Estimates for ideal, clean interfaces

film of Hf (0001) on InN (112̄0) by estimated r²SCAN+rVV10 (remark: this method failed a lab check: work of separation) => work of separation (WoS) 4.82 J m⁻²
film of rhombohedral LaAlO₃ (112̄0) on KCl (110) by estimated r²SCAN+rVV10 => work of separation (WoS) 0.54 J m⁻²
film of Zr₅Te₄ (100) on Ni₃B (011) by estimated r²SCAN+rVV10 => work of separation (WoS) 2.45 J m⁻²
I4/mcm Co2B(110) on P42/nmc HfO2(001) by estimated r²SCAN+rVV10 (remark: this method failed a lab check: work of separation) => work of separation (WoS) 2.2 J m⁻²
AgMg (110)/TiO2-ended BaTiO₃ (001) stack by estimated r²SCAN+rVV10 (remark: this method failed a lab check: a work of adhesion's change between two substrates) => interfacial cleavage energy 1.53 J m⁻²
I4/mcm SrS2(112) on R-3m CuAlO2(01-12) by estimated r²SCAN+rVV10 => work of separation (WoS) 1.37 J m⁻²
Fm-3m Al(100) on Fd-3m Fe3O4(110) by estimated r²SCAN+rVV10 => work of separation (WoS) 2.02 J m⁻²
film of SrCl₂ (110) on ferroelectric orthorhombic HfO₂ (110) by estimated r²SCAN+rVV10 => work of separation (WoS) 1.48 J m⁻²
film of ZrC (100) on NbSe₃ (001) by estimated r²SCAN+rVV10 => work of separation (WoS) 0.81 J m⁻²
film of Pt₂Ge (101̄0) on YIr₂ (100) by estimated r²SCAN+rVV10 => work of separation (WoS) 3.43 J m⁻²
Fm-3m Ag(100) on Amm2 KNbO3(010) by estimated r²SCAN+rVV10 (remark: this method failed a lab check: work of separation) => work of separation (WoS) 0.71 J m⁻²
film of Ta₂GaC (0001) on Na (111) by estimated r²SCAN+rVV10 => work of separation (WoS) 1.66 J m⁻²
NiAl (110)/Ta₂Si (112) stack by estimated r²SCAN+rVV10 (remark: this method has passed no lab check, and failed one on pairs that react) => interfacial cleavage energy 3.28 J m⁻²
film of CuAl (112̄) on Tl (101̄1) by estimated r²SCAN+rVV10 => work of separation (WoS) 1.34 J m⁻²
Pnma NiSi(011) on P-3m1 PtSe2(0001) by estimated r²SCAN+rVV10 => work of separation (WoS) 1.01 J m⁻²
film of MgH₂ (101) on YAlO₃ (110) by estimated r²SCAN+rVV10 => work of separation (WoS) 1.6 J m⁻²